AuIn2 (111)–monolayer WSSe (Se side down) interface | ML-r²SCAN+rVV10 with HSE06 band edges (remark: this method failed a lab check) | n-type Schottky barrier 0.87 eV
Sn-Bi-Ti-O glass (cation ratio Sn:Bi:Ti = 61:20:19) | ML-r²SCAN+rVV10 (remark: a learned potential made the glass) | ΔE_form -2.04 eV per atom
FrGdTl2Mo2S2O16 [P1] | ML-r2SCAN | effective mass of electrons 8.2 m_0
amorphous Sn50Zn45Zr5 oxide | ML-r²SCAN+rVV10 (remark: a learned potential made the glass) | ΔE_form -1.80 eV per atom
CuErS3Sr [Cmcm] | ML-r2SCAN | hole effective mass 1.11 m_0
HfMnO6Zn2 [P-1] | ML-r²SCAN+U+rVV10 | estimated electronic band gap 2.16 eV
Al (001) on top of berlinite-type GaPO4 (01−12) | ML-r²SCAN+rVV10 (remark: this method failed a lab check) | W_sep 0.96 J m⁻²
MnFe14Rh [Cmmm] | ML-r2SCAN | ħω_p 4.94 eV
Bi (0001) on top of Hf-terminated orthorhombic perovskite-type SrHfO3 (101) | ML-r²SCAN+rVV10 with HSE06 band edges | n-type Schottky barrier 3.20 eV
magnesium germanium nitride [Pna21], N-site vacancy (V_N) | ML-DD-RSH-CAM (remark: further charges may be stable) | trap level Et − Ev (0/-1) 3.96 eV
PuUCo2Te2 [Pnma] | ML-r2SCAN | estimated electronic band gap 0.00 eV
PdS3Th [Pnma], neutral S-site vacancy (V_S), in the sulfur-rich limit | ML-r²SCAN+rVV10 | ΔEf 2.09 eV